About these data: all values are estimated by a machine-learned model of the named method and are neither calculated nor measured. Some random noise has been added.

At the ML-r2SCAN level, the work of separation (relaxed, with the impurity staying on whichever surface gives the lower energy) for the Os(0001)/MoN(10-10) (δ-MoN type) junction incorporating 13.2 B atoms per square nanometre (remark: not checked against measurements) is 2.4 J m-2.
With the ML-HSE06 functional, the association energy (positive = bound) for neutral pair from neutral constituents for Te on As's site next to Ti on In's site in CuAu-I ordered InGaAs2 (P-4m2, an ordered alloy) works out to about 0.5 eV.
ML-HSE06 binding energy for neutral pair from neutral constituents (positive = bound) for the complex formed by interstitial S and a F atom occupying an As lattice site (Sᵢ–F_As) in CuAu-type In₀.₅Ga₀.₅As (ordered arrangement of the alloy atoms): 2.84 eV.
The ML-r²SCAN+rVV10 impurity-modified work of separation for the Cu(111)/NiGe(011) (MnP type) boundary decorated with O at 4.2 atoms per nm² (remark: this method has passed no lab check, and failed one on pairs that react) is 2.12 J m-2.
[ML-HSE06] The Eb (energy cost of separating the pair) for neutral pair from neutral constituents for Ba on Hf's site next to C on Hf's site in HfO2 (Pca21) is 0.8 eV.
